| crystal | theory | remark | result |
|---|---|---|---|
| amorphous La0.6Sc0.4O1.5 on GaN | ML-r2SCAN with hybrid band edges | a learned potential made the glass; this method failed a lab check | conduction band offset (insulator relative to the semiconductor) 1.73 eV |
| NiAs(10-10) [P6$_{3}$/mmc]/Pr$_{2}$O$_{2}$S(0001) [P-3m1], lattice match 4 | ML-r2SCAN+rVV10 with HSE06 band edges | this method failed a lab check; 4f levels left out | n-type Schottky barrier height 1.96 eV |